Estimates, from a fitted model

For each compound: ML-estimated fundamental band gap [eV]; ML-estimated ΔH_f [eV/atom]; ML-estimated volume per atom [Å³ per atom]; ML-estimated bulk modulus [gigapascals]
InCuHg2O4 | 1.6 -0.93 14.93 107
LuSe₂Ag | 1.8 -1.31 24.1 58
CaZrO₀.₀₅S₂.₉₅ | 2.1 -2.06 21.6 75
MnIn₀.₈Ga₁.₂PbS₅ | 2.1 -0.80 23.4 40.5
Sr₂.₉Ba₀.₁N₀.₉₂O₀.₀₆Sb | 1.2 -1.13 28.0 50.1
CdInSbSe | 0.63 -0.39 31.1 47.9
Nb₂FeNO₅ | 1.4 -2.25 11.71 159
MgSn₀.₉Ge₀.₁N₂ | 2.5 -0.56 13.38 133
In₂AlN₂.₄As₀.₆ | 1.3 -0.48 15.53 126
Si₁.₀₃Cu₁.₉₃Zn₀.₉₈Se₃.₉₂S₀.₀₈ | 2.2 -0.53 21.2 75
SrTe₀.₀₈Ti₀.₉₂P₂O₈ | 3.3 -2.93 13.03 66
EuTlSbSe₄ | 0.8 -0.86 28.4 32.6
ZnAgAsS₄ | 2.1 -0.36 21.6 36.2
B₆Bi₀.₂₂As₀.₇₈ | 2.9 -0.16 9.60 151
Na0.8Rb0.2Br | 6.7 -1.90 30.0 18.3
InH₂NO₅ | 4.3 -0.92 10.58 35.3